Estimated by a model fitted to DFT

Crystal & Space group & Case & Functional & Pair binding energy at total charge +2 [eV] \\
\hline
HfO2 & Pca21 & complex of Ti substituting for Hf and one H atom in an interstitial position at nearest-neighbour separation & ML-estimated HSE06 & 0.15 \\